Estimates for ideal, clean interfaces

Task: estimate the ML-r²SCAN+rVV10 result for Fm-3m Ag(100) on Pbca ZnAs(010) (remark: this method failed a lab check: work of separation).
Answer: work of separation W_sep 1.43 J m⁻²